Properties predicted by machine learning for known or invented materials (not first-principles results)

When a dilute Al dopant in body-centered tetragonal In is calculated with ML-r2SCAN, the heat of solution from its element is 0.6 eV.
We ran ML-r²SCAN with HSE06 band edges on Si on B's site in BaZn(BO3)F (P-6) (remark: further charges may be stable) and found that its transition level above valence band (0/-1) is 3.9 eV.
We ran ML-r2SCAN on the Sc5Ge (11-2) surface (No. 12) and found that its work function is 3.5 eV.
We ran ML-r2SCAN on BAs(110) contacted by WC and found that its interface energy is 2.7 J/m².
When the (110) surface of BeSnAs2 (I-42d) is calculated with ML-r2SCAN, the surface energy is 0.9 J/m².
We ran ML-r²SCAN+rVV10 on single-layer MoS2/NbS2 and found that its unrelaxed work of separation is 0.3 J/m².
We ran an ML model of a dielectric-dependent hybrid + SOC on the Ba0.5Pb0.5Hf0.25Sn0.75O3/LaxY1−xScO3 (x = 0.5) interface on a (001) LaInO3 substrate (remark: this method failed a lab check) and found that its electron barrier from the first layer into the second is 1.9 eV.
When hexagonal Be(10-10) deposited on SiO2(100) (P4_12_12) is calculated with ML-r²SCAN+rVV10 with HSE06 band edges (remark: this method failed a lab check), the electron barrier is 2.8 eV.
When amorphous Zn77Ge18Ga5 oxide is calculated with ML-r²SCAN+rVV10 (remark: a learned potential made the glass), the formation energy is -1.6 eV/atom.
When the CuTiSnS4 (121) surface (No. 74) is calculated with ML-r2SCAN, the surface energy is 0.4 J/m².
We ran ML-r²SCAN+rVV10 with HSE06 band edges on cubic Mo3Ge(100) deposited on orthorhombic SrHfO3(010) (remark: this method failed a lab check) and found that its electron barrier is 2.0 eV.
We ran ML-DD-RSH-CAM on Nb on Ti's site in Ba4Ti3O10 (Fmm2) (remark: further charges may be stable) and found that its transition level above valence band (+1/0) is 4.1 eV.